# Values estimated by a neural network for real and hypothetical materials

| compound | space group | system | functional | remark | result |
|---|---|---|---|---|---|
| (010)-oriented Rb2VSi6AgTe7 surface | No. 70 | - | ML-r2SCAN | - | surface energy γ 0.1 J/m2 |
| C16H16BLiO20 | No. 82 | - | ML-r2SCAN | - | effective mass of a hole (m*_h) 17 mₑ |
| CaxPb1−xHfO3 (x = 0.5)–SrTiO3 heterointerface grown on PbSnO3(001) | - | - | an ML model of a dielectric-dependent hybrid+SOC | this method failed a lab check | valence band offset (Ca0.5Pb0.5HfO3 relative to SrTiO3) 0.6 eV |
| CsNa3TiO4 | P21/c | - | ML-HSE06 | - | high-frequency dielectric constant ε_∞ 2.8 |
| Mg3AuCd2 | Cmmm | (100) surface | ML-r2SCAN | - | surface energy γ 0.8 J/m2 |
| HfOTe | No. 129 | - | ML-r2SCAN | - | electron effective mass 1.1 mₑ |
| columbite-type V2ZnO6 | - | nickel incorporated on the zinc sublattice | ML-r²SCAN with HSE06 band edges | further charges may be stable | charge-state transition level (+/0) referenced to the VBM 0.8 eV |
| SnBeNiO4 | No. 74 | - | ML-r²SCANh | without LO-TO splitting | highest Γ-point phonon frequency 807 cm⁻¹ |